# Machine-learning estimates for materials that may not exist (not simulated directly)

Compound	Functional	E_c − E_F at the interface [eV]
copper(111)/vanadium pentoxide (001) interface	ML-r²SCAN+rVV10 with HSE06 band edges	0.49
gold(111)/lead(II) oxide (001) interface	ML-r²SCAN+rVV10 with HSE06 band edges	1.05
titanium aluminide (101)/lithium phosphate (110) interface	ML-r²SCAN+rVV10 with HSE06 band edges	3.83
Ti(0001) on LiYF4(112) (scheelite structure)	ML-r²SCAN+rVV10 with HSE06 band edges	3.20
barium(110)/boron arsenide (110) interface	ML-r²SCAN+rVV10 with HSE06 band edges	1.28
iron(110)/strontium stannate (001) interface	ML-r²SCAN+rVV10 with HSE06 band edges	-0.03
zirconium(0001)/beryllium oxide (10−10) interface	ML-r²SCAN+rVV10 with HSE06 band edges	4.61
titanium(0001)/α-cristobalite-structured silica(111) interface	ML-r²SCAN+rVV10 with HSE06 band edges	3.51